Task: estimate the ML-r²SCAN result for a neutral Se vacancy in Sr2GeTe2Se2 (space group P21/m) (Se-rich).
Answer: E_f 1.75 eV

Q: What does ML-r²SCAN give for RaSrGe (space group F-43m)?
A: The estimated energy gap is 0.44 eV.

Task: estimate the ML model of a learned potential result for amorphous Ge23As13Se64.
Answer: density ρ 4.00 g/cc

Task: estimate the ML-r2SCAN+U result for a neutral Ni monovacancy in dinickel orthosilicate olivine (Ni-rich).
Answer: E_f 4.77 eV

Q: What does ML-r²SCAN give for a (100) slab of Zr2Si3 (space group Pmmn)?
A: The work function Φ is 4.11 eV.

Task: estimate the ML-r²SCAN result for Li6V4W6O31 (space group P-42m).
Answer: electronic part of the relative permittivity at the r²SCAN level 3.94

Q: What does ML-r2SCAN+rVV10 give for Pd(111) on MgGa2O4(001) (spinel structure) (remark: this method failed a lab check)?
A: The ideal work of separation (W_sep) is 1.09 J/m2.

Q: What does ML-r2SCAN+rVV10 give for Rb2Zn3Ru6O13 (space group P-421m)?
A: The E_f is -1.28 eV per atom.